Estimated by a model fitted to DFT

## Sn-ended Zr2SnC (0001) (211 MAX type)/Pd (001) interface
ML-predicted r²SCAN+rVV10 results
remark: this method has passed no lab check, and failed one on pairs that react
W_sep: 4.03 J/m²

## Ca-ended CaTiO3 (010) (orthorhombic perovskite type)/Pd (111) interface
ML-predicted r²SCAN+rVV10 results
remark: this method failed a lab check: a work of adhesion's change between two substrates
W_sep: 1.2 J/m²

## Mg (0001) covered by WC (11-20)
ML-predicted r²SCAN+rVV10 results
W_sep: 2.59 J/m²

## Sb (0001) covered by CoSi2 (110)
ML-predicted r²SCAN+rVV10 results
W_sep: 1.21 J/m²

## RbSmS2 (0001) covered by NbGe2 (0001)
ML-predicted r²SCAN+rVV10 results
remark: this method failed a lab check: work of separation
W_sep: 0.3 J/m²

## TiW (110) [bcc (110)] covered by LaSe (100)
ML-predicted r²SCAN+rVV10 results
W_sep: 1.97 J/m²

## KI (110) covered by Sb2TeSe2 (0001)
ML-predicted r²SCAN+rVV10 results
W_sep: 0.22 J/m²

## TbN (100) covered by Nb5Se4 (100)
ML-predicted r²SCAN+rVV10 results
remark: this method failed a lab check: work of separation
W_sep: 0.51 J/m²